# Predictions of a model fitted to DFT for real and hypothetical materials

ML-r2SCAN predicts that Mg and Cu on each other's sites in monoclinic MgCuSi4O10 in No. 15 (charge: 0) has a defect formation energy E_form of a closely spaced antisite pair of 0.6 eV. ML-r2SCAN gives S and P on each other's sites in cubic Sr3PS3 in No. 214 (charge: 0) a defect formation energy E_form of a closely spaced antisite pair of 2.3 eV.